A fitted model's guesses for materials that may not exist

Calculations on F6Fe3KO6S2 (P-3m1) (temperature: 300 K) with ML-r2SCAN+U yield a lattice thermal conductivity (c) of 0.5 W/(m K).

Calculations on Ba3LaGaS6 (Cmm2) (at 300 K) with ML-r2SCAN+rVV10 yield a lattice thermal conductivity (c) of 1.6 W/(m K).